Approximate values: calculated results with some random noise added.

Question: For the Si/amorphous Ti$_{0.33}$Si$_{0.67}$ interface (sample 4) with Al in place of Si at site 3 of layer 1 (neighboring atoms: 1 Ti and 3 Si), what is the change in electron Schottky barrier height in approximate HSE06 + spin-orbit coupling? Answer: about 0.1 eV.
For reference, the approximate r²SCAN+rVV10 with HSE06 band edges barrier height Φ$_{Bp}$ for Fm-3m LaSb(100) on I41/amd ScVO4(110) (remark: this method failed a lab check: a barrier's change between two metals on one substrate) is about 3.7 eV.
If approximate r²SCAN+rVV10 with HSE06 band edges is used for cubic ZnS (110) covered by GaAs (110), the resulting CBO (GaAs relative to ZnS) is 0.0 eV.
Estimated E$_{bind}$ for neutral defects (> 0 is attractive) for F on O's site next to a vacancy of Ga in beta-Ga2O3 (C2/m) (remark: v_Ga can rearrange into a lower defect) (approximate HSE06): 3.5 eV.
The [0 0 1] migration barrier that approximate HSE06 assigns to diffusion of interstitial As in Si$_{3}$N$_{4}$ (P6$_{3}$/m, β-phase, +1 charge state) is about 0.25 eV.
Note that the approximate HSE06 E$_{bind}$ for E$_{F}$ at the CBM (> 0 is attractive) for Mg on Ga's site next to a vacancy of P in zinc-blende GaP (F-43m) (remark: v_P(-3) can rearrange into a lower defect; v_P can rearrange into a lower defect; a lower state of v_P(-3) may be missing) is about 0.3 eV.
The short answer is that the approximate r2SCAN E$_{f}$^vac for vacancy-assisted diffusion of substitutional Pd on Al sites in Al is about 0.7 eV.
When KO (111) covered by SrF$_{2}$ (111) is treated with approximate r²SCAN+rVV10 with HSE06 band edges, the CBO (SrF$_{2}$ relative to KO) is about -0.81 eV.
Approximate HSE06 puts the E$_{bind}$ for neutral defects (> 0 is attractive) for a nearest-neighbor C$_\text{O}$–Mg$_\text{Hf}$ pair in o-HfO$_{2}$ (Pca2$_{1}$) (remark: the host may rearrange around Mg_Hf(0)) at 5.6 eV.
Our approximate r²SCAN+rVV10 with HSE06 band edges estimate of the barrier height Φ$_{Bn}$ for ZnSiN$_{2}$ (010) with a HfB$_{12}$ (100) overlayer (remark: this method failed a lab check: a barrier's change between two metals on one substrate) is about 1.9 eV.
Density functional theory with approximate r2SCAN puts the E$_{bind}$ for Ag$_\text{Zn}^{-}$ + H$_\text{i}^{+}$ ⇌ (Ag$_\text{Zn}$-H$_\text{i}$)$^{0}$ (> 0 is attractive) for Ag on Zn's site next to interstitial H in zinc-blende ZnS (F-43m) at about 1.49 eV.
The short answer is that the approximate HSE06 E$_{bind}$ for E$_{F}$ at midgap (> 0 is attractive) for a nearest-neighbor In$_\text{Si}$–P$_\text{Si}$ pair in Si is 0.73 eV.
Approximate r²SCAN+rVV10 with HSE06 band edges predicts the VBO (Ba$_{2}$ZrS$_{4}$ relative to KTbS$_{2}$) for KTbS$_{2}$ (0001) covered by Ba$_{2}$ZrS$_{4}$ (110) (remark: 4f levels left out) to be about -1.5 eV.
Density functional theory with approximate HSE06 puts the [0 0 1] migration barrier for Ti migration by the interstitial mechanism in Si2N2O (Cmc21, orthorhombic, charge +2, unpaired electrons: 2) at 1.5 eV.
Our approximate r2SCAN estimate of the binding energy of the solute-vacancy pair (positive when bound) for vacancy-assisted diffusion of substitutional Ga on Ir sites in Ir is about 0.11 eV.
Modelling a nearest-neighbor N$_\text{O}$–Nb$_\text{Sn}$ pair in tetragonal rutile SnO$_{2}$ with approximate PBE0, one finds that the (+/0) donor level above the valence band is about 2.0 eV.
Approximate HSE06 puts the E$_{bind}$ for Al$_\text{Ga}^{0}$ + V$_\text{Ga}^{-}$ ⇌ (Al$_\text{Ga}$-V$_\text{Ga}$)$^{-}$ (> 0 is attractive) for a nearest-neighbor Al$_\text{Ga}$–V$_\text{Ga}$ pair in gallium nitride GaN at about 0.1 eV.
